Surrogate-model predictions

[ML-predicted r²SCAN+rVV10] Fm-3m LaS(100) on P63/mmc LaSeF(10-10) (remark: this method failed a lab check: work of separation): work of separation = 1.01 J/m²
[ML-predicted r²SCAN+rVV10] RuAl(110) on In2O3(11−20) (corundum structure) (remark: this method failed a lab check: a work of adhesion's change between two substrates): work of separation = 2.51 J/m²
[ML-predicted r²SCAN+rVV10] P4/nmm LaSF(001) on P4/nmm NdSF(001): work of separation = 1.32 J/m²
[ML-predicted r²SCAN+rVV10] Sr(001) bonded to Ni2Si(100) (Co2Si structure) (remark: this method has passed no lab check, and failed one on pairs that react): work of separation = 2.11 J/m²
[ML-predicted r²SCAN+rVV10] InGaP2(112) [P-4m2] [zincblende (110)] on top of AlInAs2(100) [P-4m2] [zincblende (110)]: work of separation = 1.8 J/m²
[ML-predicted r²SCAN+rVV10] Ga(010) bonded to IrO2(100) (rutile structure) (remark: this method has passed no lab check, and failed one on pairs that react): work of separation = 3.31 J/m²
[ML-predicted r²SCAN+rVV10] Ba2OTe(001) [P4/nmm] on top of RbTmO2(0001) [R-3m]: work of separation = 0.27 J/m²
[ML-predicted r²SCAN+rVV10] WC(10-11) [P-6m2] on top of Zr2Se(010) [Pnnm]: work of separation = 3.71 J/m²
[ML-predicted r²SCAN+rVV10] Ta(110) [Im-3m] on top of Gd3BiO3(20-1) [C2/m] (remark: this method failed a lab check: work of separation): work of separation = 2.87 J/m²
[ML-predicted r²SCAN+rVV10] Cu15Si4(110) [I-43d] on top of HoAuSn(110) [F-43m] (remark: this method failed a lab check: work of separation): work of separation = 2.5 J/m²
[ML-predicted r²SCAN+rVV10] PaIr3(111) [Pm-3m] on top of TiAl(001) [P4/mmm]: work of separation = 5.02 J/m²
[ML-predicted r²SCAN+rVV10] Im-3m Li(100) on Fm-3m SrO(100) (remark: this method failed a lab check: work of separation): work of separation = 1.05 J/m²
[ML-predicted r²SCAN+rVV10] P42/mnm RuO2(100) on Fd-3m YNi2(110): work of separation = 4.16 J/m²
[ML-predicted r²SCAN+rVV10] HoHg(100) [Pm-3m] on top of Ni3Se2(10-11) [R32]: work of separation = 2.76 J/m²
[ML-predicted r²SCAN+rVV10] I-42d ZnCN2(110) on Fd-3m Ge(110): work of separation = 0.78 J/m²
[ML-predicted r²SCAN+rVV10] HfIr3(100) [Pm-3m] on top of PtGe(001) [Pnma]: work of separation = 4.14 J/m²